Machine-learning estimates (not first-principles results)

[ML-r2SCAN with HSE06's shift] In0.59Hf0.26Sb0.15 amorphous alloy (remark: a learned potential made the glass; this method failed a lab check): predicted optical band gap (Tauc) = 1.64 eV
[ML-r2SCAN+rVV10] La3InS6 in R32: predicted Eg = 2.18 eV